Properties predicted by machine learning (not first-principles results):

With ML-DFT (r2SCAN), we obtain for the (110) cubic Ca$_{12}$Ge$_3$P$_4$N$_8$ surface (space group P2$_1$3, No. 198) a surface energy of 1.1 J/m².
Calculations on hexagonal CaGe (space group P$\bar{6}$m2, No. 187) with ML-DFT (r2SCAN) yield a mean linear thermal expansion at 300 K of 16 ppm/K.
Calculations on double-layer NbVS$_4$ with ML-r2SCAN+rVV10 (remark: this method failed a lab check) yield a work of separation of 0.35 J/m².
Calculations on Li on Ca's site in Ca2TiO4 (space group Pnma) with ML-hybrid DFT (HSE06) (remark: further charges may be stable) yield a transition level above valence band (+1/0) of 0.3 eV.
Calculations on the (105) tetragonal Ta$_2$Au surface (space group I4/mmm, No. 139) with ML-DFT (r2SCAN) yield a surface energy of 2.3 J/m².
Calculations on rhombohedral Ti$_3$Cu$_2$Sn$_3$Se$_{12}$ (space group R$\bar{3}$, No. 148) with ML-DFT (r2SCAN) yield a bulk modulus of 44 GPa.
With ML-r2SCAN+U, we obtain for tetragonal CaZnMgCl$_6$ (space group P4$_2$nm, No. 102) an estimated band gap of 4.8 eV.
Calculations on the (001) surface of triclinic Sr$_2$Nb$_2$O$_7$ (strontium pyroniobate) (space group P$\bar{1}$, No. 2) with ML-DFT (r2SCAN) yield a surface energy of 0.6 J/m².